{"formula": "Au(111) on LaGaO3(120) (orthorhombic perovskite structure)", "xc": "ML-r2SCAN+rVV10 with HSE06 band edges", "Schottky barrier to the conduction band [eV]": 2.99}
{"formula": "AgMg(110) on NaF(110) (rock salt structure)", "xc": "ML-r2SCAN+rVV10 with HSE06 band edges", "Schottky barrier to the conduction band [eV]": 2.00}
{"formula": "SrO-terminated SrTiO3(001)–Be(0001) interface", "xc": "ML-r2SCAN+rVV10 with HSE06 band edges", "Schottky barrier to the conduction band [eV]": 1.70}
{"formula": "Sr2TiO4(001)–Ga(010) interface", "xc": "ML-r2SCAN+rVV10 with HSE06 band edges", "Schottky barrier to the conduction band [eV]": 0.33}
{"formula": "Nb2O5(110)–Ir(001) interface", "xc": "ML-r2SCAN+rVV10 with HSE06 band edges", "Schottky barrier to the conduction band [eV]": 1.36}
{"formula": "LiGaO2(010)–Pt(111) interface", "xc": "ML-r2SCAN+rVV10 with HSE06 band edges", "Schottky barrier to the conduction band [eV]": 2.18}
{"formula": "BiOCl(001)–Pt(111) interface", "xc": "ML-r2SCAN+rVV10 with HSE06 band edges", "Schottky barrier to the conduction band [eV]": 0.59}
{"formula": "YAlO3(010)–Li(110) interface", "xc": "ML-r2SCAN+rVV10 with HSE06 band edges", "Schottky barrier to the conduction band [eV]": 2.78}
{"formula": "Co(0001) on GaN(10−10) (wurtzite structure)", "xc": "ML-r2SCAN+rVV10 with HSE06 band edges", "Schottky barrier to the conduction band [eV]": 1.33}
{"formula": "SrF2(110)–Ni(111) interface", "xc": "ML-r2SCAN+rVV10 with HSE06 band edges", "Schottky barrier to the conduction band [eV]": 3.96}
{"formula": "Li-terminated LiAlO2(101)–TiN(001) interface", "xc": "ML-r2SCAN+rVV10 with HSE06 band edges", "Schottky barrier to the conduction band [eV]": 1.27}
{"formula": "Pb(001) on ZnF2(100) (rutile structure)", "xc": "ML-r2SCAN+rVV10 with HSE06 band edges", "Schottky barrier to the conduction band [eV]": 0.29}
{"formula": "Mg2SiO4(100)–Al3Sc(111) interface", "xc": "ML-r2SCAN+rVV10 with HSE06 band edges", "Schottky barrier to the conduction band [eV]": 2.78}
{"formula": "CuAu(101) on BaO-ended BaSnO3(001) (cubic perovskite structure)", "xc": "ML-r2SCAN+rVV10 with HSE06 band edges", "Schottky barrier to the conduction band [eV]": 0.24}
{"formula": "rutile-structured GeO2(100)–Pd(001) interface", "xc": "ML-r2SCAN+rVV10 with HSE06 band edges", "Schottky barrier to the conduction band [eV]": 0.01}
{"formula": "Si2N2O(010)–Ga(010) interface", "xc": "ML-r2SCAN+rVV10 with HSE06 band edges", "Schottky barrier to the conduction band [eV]": 4.04}
{"formula": "YF3(001)–Sb(0001) interface", "xc": "ML-r2SCAN+rVV10 with HSE06 band edges", "Schottky barrier to the conduction band [eV]": 4.66}
{"formula": "Cu2O(111)–Rh(001) interface", "xc": "ML-r2SCAN+rVV10 with HSE06 band edges", "Schottky barrier to the conduction band [eV]": 1.13}
{"formula": "corundum-structured Al2O3(0001)–CuPd(110) interface", "xc": "ML-r2SCAN+rVV10 with HSE06 band edges", "Schottky barrier to the conduction band [eV]": 5.45}
{"formula": "Sn-terminated CaSnO3(010)–W(110) interface", "xc": "ML-r2SCAN+rVV10 with HSE06 band edges", "Schottky barrier to the conduction band [eV]": 0.81}
{"formula": "YF3(001)–Tl(0001) interface", "xc": "ML-r2SCAN+rVV10 with HSE06 band edges", "Schottky barrier to the conduction band [eV]": 3.84}
{"formula": "CaO(001)–Pd(001) interface", "xc": "ML-r2SCAN+rVV10 with HSE06 band edges", "Schottky barrier to the conduction band [eV]": 3.09}
{"formula": "YVO4(100)–W(110) interface", "xc": "ML-r2SCAN+rVV10 with HSE06 band edges", "Schottky barrier to the conduction band [eV]": 0.39}
{"formula": "Li(110) on AlN(10−10) (wurtzite structure)", "xc": "ML-r2SCAN+rVV10 with HSE06 band edges", "Schottky barrier to the conduction band [eV]": 2.55}
{"formula": "corundum-structured Al2O3(01−12)–Cd(0001) interface", "xc": "ML-r2SCAN+rVV10 with HSE06 band edges", "Schottky barrier to the conduction band [eV]": 3.72}
{"formula": "zinc blende-structured SiC(110)–Ta(110) interface", "xc": "ML-r2SCAN+rVV10 with HSE06 band edges", "Schottky barrier to the conduction band [eV]": 0.51}
{"formula": "quartz-structured GeO2(0001)–Cr(110) interface", "xc": "ML-r2SCAN+rVV10 with HSE06 band edges", "Schottky barrier to the conduction band [eV]": 0.93}
{"formula": "Sr-terminated SrHfO3(101)–Sb(0001) interface", "xc": "ML-r2SCAN+rVV10 with HSE06 band edges", "Schottky barrier to the conduction band [eV]": 3.75}
{"formula": "HfGeO4(001)–Ca(111) interface", "xc": "ML-r2SCAN+rVV10 with HSE06 band edges", "Schottky barrier to the conduction band [eV]": 1.47}
{"formula": "B2O3(01−11)–Fe(110) interface", "xc": "ML-r2SCAN+rVV10 with HSE06 band edges", "Schottky barrier to the conduction band [eV]": 3.29}
{"formula": "NaTaO3(120)–Ti(0001) interface", "xc": "ML-r2SCAN+rVV10 with HSE06 band edges", "Schottky barrier to the conduction band [eV]": -0.05}